Machine-learning estimates, not calculations

[surrogate HSE06] wurtzite ZnO, single Ga atom replacing Zn paired with a single Sr atom replacing Zn at nearest-neighbour distance: binding energy (attraction positive) for Ga_Zn(+1) + Sr_Zn(0) → Ga_Zn–Sr_Zn(+1) = 0.05 eV
[ML-HSE06] Hf0.5Zr0.5O2 in hafnia's polar orthorhombic form, with Hf and Zr in alternate (001) planes, nearest-neighbor pair of P on the Zr site and P replacing a Zr atom: binding energy associated with P_Zr(-3) + P_Zr(-3) → P_Zr–P_Zr(-6) = -0.03 eV
[ML-predicted HSE06] monoclinic HfO2 (P21/c), interstitial C adjacent to the Cr_i defect: fixed-charge binding energy for C_i(-1) + Cr_i(+1) → C_i–Cr_i(0) = 1.83 eV
[surrogate HSE06] 4H-SiC, As on Si's site next to Pd on Si's site: binding energy (positive if they attract) (Fermi level at the valence band's top) = -0.24 eV
[ML-predicted HSE06] 2H-MoS2 (P63/mmc), Br on the S sublattice and Si occupying one Mo site side by side: binding energy for Br_S(+1) + Si_Mo(-2) → Br_S–Si_Mo(-1) = 1.13 eV
[surrogate HSE06] cubic In2O3, nearest-neighbour pair of one W atom in place of a host In atom and Cd on the In sublattice: equilibrium binding energy at the host's own trapped hole's level = 0.4 eV
[surrogate HSE06] zinc-blende GaAs, Sr substituting for Ga directly beside the Cu-on-Ga substitution: binding energy (positive if they attract) (Cu_Ga(-2) + Sr_Ga(-1) → Cu_Ga–Sr_Ga(-3)) = -0.41 eV
[estimated HSE06] α-Al2O3, Lu substituting for Al with one In atom in place of a host Al atom as its nearest neighbour: binding energy with the Fermi level at the conduction band's bottom = 0.61 eV
[ML-predicted HSE06] rock-salt MgO, Ga_Mg-Sc_Mg pair: binding energy when E_F lies at the valence band's top = -0.41 eV
[ML-HSE06] β-Ga2O3 (C2/m), 1NN complex of Mo substituting for Ga with a single Sb atom replacing Ga: pair binding energy (Mo_Ga(+1) + Sb_Ga(+2) → Mo_Ga–Sb_Ga(+3)) = -0.6 eV
[surrogate HSE06] quartz (SiO2) (P3221), nearest-neighbour configuration of the Ag-on-Si substitution and Ga at a site normally held by Si: binding energy for E_F pinned at the valence band's top = 0.89 eV
[surrogate HSE06] hafnon, HfSiO4, single Lu atom replacing Si directly beside Br substituting for O: equilibrium binding energy at the valence band's top = 1.14 eV
[ML-estimated HSE06] orthorhombic Si2N2O, Sr substituting for Si paired with a missing O atom: binding energy of the complex formed via Sr_Si(0) + v_O(+1) → Sr_Si–v_O(+1) = 4.48 eV
[estimated HSE06] zinc-blende GaP (F-43m), nearest-neighbor pair of substitutional bromine on the phosphorus sublattice and a boron atom occupying a gallium site: binding energy of the complex formed via B_Ga(0) + Br_P(0) → B_Ga–Br_P(0) = 0.49 eV
[estimated HSE06] wurtzite GaN, extra, interstitial Be atom next to a F_i interstitial: neutral complex dissociation energy = 4.14 eV
[ML-predicted HSE06] monoclinic ZrO2, Li_i defect as a nearest neighbour of interstitial Cr: binding energy (positive if they attract) (Cr_i(+1) + Li_i(+1) → Cr_i–Li_i(+2)) = -0.04 eV
[ML-predicted HSE06] bulk 2H-WSe2, O on the Se sublattice directly beside one Ti atom in place of a host W atom: complex binding energy, O_Se(0) + Ti_W(-2) → O_Se–Ti_W(-2) = 0.32 eV
[surrogate HSE06] diamond-cubic Ge, one Te atom in place of a host Ge atom as a nearest neighbour of one F atom in an interstitial position: binding energy (attraction positive) for Te_Ge(+2) + F_i(-1) → Te_Ge–F_i(+1) = 0.79 eV
[ML-predicted HSE06] diamond, Mg_C-W_C complex: binding energy (positive if they attract) (between neutral defects) = 7.05 eV
[ML-estimated HSE06] rhombohedral LaAlO3, Sn in place of one Al atom beside Si in place of one Al atom: binding energy of the +2 complex = -0.05 eV
[ML-predicted HSE06] zinc-blende ZnTe, Ta_Zn-O_i pair: energy lowering upon pairing, Ta_Zn(0) + O_i(0) → Ta_Zn–O_i(0) = 0.29 eV
[ML-predicted HSE06] zircon, ZrSiO4, C_i defect as a nearest neighbour of the N interstitial: binding energy (positive if they attract) (C_i(+1) + N_i(0) → C_i–N_i(+1)) = 2.9 eV
[ML-HSE06] zinc-blende InP, Li_i interstitial beside Y at an In site: binding energy (positive if they attract) (between neutral defects) = 0.06 eV
[surrogate HSE06] h-BN (P63/mmc), B on N's site next to interstitial K: binding energy (positive if they attract) (B_N(-1) + K_i(+1) → B_N–K_i(0)) = 1.78 eV
[ML-HSE06] zinc-blende ZnSe (F-43m), substitutional Zr on the Zn sublattice next to a H interstitial: binding energy for E_F pinned at the conduction band's bottom = 0.43 eV
[estimated HSE06] In0.5Ga0.5As, with In and Ga in alternate (001) planes (the real alloy is mostly random), Hf_Ga-Zn_Ga pair: stabilization energy of the pair in Hf_Ga(+1) + Zn_Ga(-1) → Hf_Ga–Zn_Ga(0) = 0.29 eV
[ML-estimated HSE06] wurtzite AlN, S on N's site next to interstitial K: charge-conserving binding energy for S_N(0) + K_i(+1) → S_N–K_i(+1) = 0.18 eV
[ML-predicted HSE06] silicon, extra, interstitial fluorine atom paired with a hydrogen interstitial: charge-conserving binding energy for F_i(+1) + H_i(-1) → F_i–H_i(0) = 1.57 eV
[estimated HSE06] InGaZnO4 (P2/m), nearest-neighbor pair of niobium in place of one gallium atom and bromine at an oxygen site, an ordered alloy: neutral complex dissociation energy = -0.72 eV
[estimated HSE06] zinc-blende SiGe (F-43m), extra O atom between lattice sites and S at a site normally held by Si on neighbouring sites, an ordered alloy: binding energy (positive if they attract) (S_Si(+2) + O_i(0) → S_Si–O_i(+2)) = 0.27 eV
[ML-predicted HSE06] cubic BAs, Cl_As-F_i pair: binding energy (positive if they attract) (Fermi level at the valence band's top) = 1.07 eV